Neural-network predictions for possibly hypothetical materials:

Calculations on a K dopant on a Ba site in intermetallic BaMg5Bi4 (P-3m1, no. 164) with ML-r2SCAN+rVV10 with HSE06 band edges (remark: further charges may be stable) yield a transition level ε(0/-1) measured from the VBM of 0.01 eV. With ML-r2SCAN with HSE06 band edges, we obtain for a Ti dopant on a Sc site in bismuth scandium oxide Bi3Sc5O12 (Ia-3d, no. 230) (remark: further charges may be stable) a transition level ε(0/-1) measured from the VBM of 3.47 eV. With ML-DD-RSH-CAM, we obtain for a N dopant on a S site in calcium lanthanum gallium sulfide CaLaGa3S7 (P2_1, no. 4) (remark: further charges may be stable) a transition level ε(0/-1) measured from the VBM of 0.80 eV. With ML-r2SCAN with HSE06 band edges, we obtain for a Mg dopant on a Ga site in potassium gallium telluride KGa5Te8 (P2, no. 3) (remark: further charges may be stable) a transition level ε(0/-1) measured from the VBM of 0.12 eV. Calculations on a Ga dopant on a Ge site in Al2GeO4F2 (Pnma, no. 62) with ML-DD-RSH-CAM (remark: further charges may be stable) yield a transition level ε(0/-1) measured from the VBM of 3.21 eV. Calculations on a K dopant on a Ba site in Zn2BaSi2O7 (Cmcm, no. 63) with ML-DD-RSH-CAM (remark: further charges may be stable) yield a transition level ε(0/-1) measured from the VBM of 2.12 eV. Calculations on F on Te's site in KSrTbTe3 (Fm-3m) with ML-r2SCAN+rVV10 with HSE06 band edges (remark: further charges may be stable; 4f levels left out) yield a transition level ε(0/-1) measured from the VBM of 2.17 eV. With ML-r2SCAN with HSE06 band edges, we obtain for an Al dopant on a H site in C9H11BO4 (P-1, no. 2) (remark: further charges may be stable) a transition level ε(0/-1) measured from the VBM of 3.35 eV. Calculations on a Rh dopant on a Mg site in Mg6SeS5 (C2/m, no. 12) with ML-HSE06 (remark: further charges may be stable) yield a transition level ε(0/-1) measured from the VBM of 2.57 eV. With ML-r2SCAN with HSE06 band edges, we obtain for a Be dopant on a Li site in lithium titanium nitride Li5TiN3 (Imm2, no. 44) (remark: further charges may be stable) a transition level ε(0/-1) measured from the VBM of 3.44 eV. With ML-HSE06, we obtain for N on O's site in Cu2O (Pn-3m) (remark: further charges may be stable) a transition level ε(0/-1) measured from the VBM of 0.53 eV. Calculations on a F dopant on a Ge site in Ge2ON2 (Cmc2_1, no. 36) with ML-r2SCAN with HSE06 band edges (remark: further charges may be stable) yield a transition level ε(0/-1) measured from the VBM of 2.56 eV. Calculations on interstitial H in strontium copper oxide SrCu2O2 (I4_1/amd, no. 141) with ML-r2SCAN with HSE06 band edges (remark: further charges may be stable) yield a transition level ε(0/-1) measured from the VBM of 2.12 eV. Calculations on the As vacancy in barium gallium arsenide Ba3Ga2As4 (C2/c, no. 15) with ML-HSE06 (remark: further charges may be stable) yield a transition level ε(0/-1) measured from the VBM of 0.81 eV. With ML-r2SCAN+rVV10 with HSE06 band edges, we obtain for a Ti dopant on a Sc site in ScCuBaTe2Se (Cmcm, no. 63) (remark: further charges may be stable) a transition level ε(0/-1) measured from the VBM of 0.88 eV. With ML-HSE06, we obtain for antisite Re on the Mg sublattice in magnesium rhenium oxide MgRe2O5 (P2_1/c, no. 14) (remark: further charges may be stable) a transition level ε(0/-1) measured from the VBM of 1.87 eV.